Estimated by a model fitted to DFT

Q: What does estimated r2SCAN+rVV10 give for the TaB2(10-12)/AlF3(01-12) interface (remark: this method failed a lab check: work of separation)?
A: The work of separation is 0.68 J/m².

Task: estimate the estimated r2SCAN+rVV10 result for the BP(110)/CdTe(100) interface.
Answer: work of separation 0.39 J/m²

Q: What does estimated r2SCAN+rVV10 give for the Ce(001)–Sr-ended SrSnO3(010) interface (remark: this method failed a lab check: a work of adhesion's change between two substrates)?
A: The work of separation is 1.53 J/m².

Q: What does estimated r2SCAN+rVV10 give for Fm-3m Pt(111) on Pnma Sr2Si(001) (remark: this method failed a lab check: work of separation)?
A: The work of separation is 3.1 J/m².

Task: estimate the estimated r2SCAN+rVV10 result for Ir(001) on CoSi(110) (FeSi structure) (remark: this method has passed no lab check, and failed one on pairs that react).
Answer: work of separation 4.52 J/m²

Task: estimate the estimated r2SCAN+rVV10 result for Ama2 Sr2GeSe4(010) on Fm-3m GeTe(110).
Answer: work of separation 0.48 J/m²

Task: estimate the estimated r2SCAN+rVV10 result for Fm-3m InTe(100) on F-43m GaAs(100) (remark: this method failed a lab check: work of separation).
Answer: work of separation 0.83 J/m²

Q: What does estimated r2SCAN+rVV10 give for the Rh(001)–ScN(001) interface (remark: this method failed its lab check)?
A: The work of separation is 2.55 J/m².

Q: What does estimated r2SCAN+rVV10 give for the Gd2BiO2(001)/VB2(10-12) interface?
A: The work of separation is 2.95 J/m².

Task: estimate the estimated r2SCAN+rVV10 result for Y(0001) on BaO-ended BaTiO3(001) (cubic perovskite structure) (remark: this method failed a lab check: a work of adhesion's change between two substrates).
Answer: work of separation 1.05 J/m²

Task: estimate the estimated r2SCAN+rVV10 result for Mg(0001) on Y2Si2O7(110) (thortveitite structure) (remark: this method failed a lab check: a work of adhesion's change between two substrates).
Answer: work of separation 0.82 J/m²

Q: What does estimated r2SCAN+rVV10 give for the TaN(10-10) (P-6m2)/CaCl2(110) interface (remark: this method failed a lab check: work of separation)?
A: The work of separation is 0.24 J/m².